Output of a DFT surrogate for real and hypothetical materials (not first-principles results):

Rh(001)/X1 oxyorthosilicate-structured La2SiO5(100) stack | ML-r2SCAN+rVV10 with HSE06 band edges | electron barrier 3.1 eV
Sn(100)/K2NiF4-structured Sr2TiO4(001) stack | ML-r2SCAN+rVV10 with HSE06 band edges | electron barrier 0.3 eV
Cu(001)/In2O3(11−20) (corundum type) stack | ML-r2SCAN+rVV10 with HSE06 band edges | electron barrier -0.4 eV
Rh(111)/ilmenite-structured ZnTiO3(10−14) stack | ML-r2SCAN+rVV10 with HSE06 band edges | electron barrier 1.8 eV